# Learned estimates of DFT results for materials that may not exist

We ran ML-r²SCAN on Ba24GaIr7O48 [P-1] and found that its modulus of rigidity (G) is 34.9 GPa.

We ran ML-GGA-PBEsol on Hf35Sc3Zn7Sb21As2 [P6_3/mcm] and found that its modulus of rigidity (G) is 63 GPa.

When CsIn2F7 [Imm2] is calculated with ML-r2SCAN+rVV10, the modulus of rigidity (G) is 28.3 GPa.

We ran ML-r²SCAN on Sc4Zn3GePb4Au7 [P4/mmm] and found that its modulus of rigidity (G) is 21.3 GPa.

We ran ML-r²SCAN on Te2CdAg [Fm-3m] and found that its modulus of rigidity (G) is 13.9 GPa.

We ran ML-r2SCAN+rVV10 on RbEu3F10 [Fm-3m] and found that its modulus of rigidity (G) is 40.6 GPa.

When Rh2Al5 [P6_3/mmc] is calculated with ML-r²SCAN, the modulus of rigidity (G) is 84 GPa.

We ran ML-r²SCAN on YGaIrO3F3 [P-1] and found that its modulus of rigidity (G) is 58 GPa.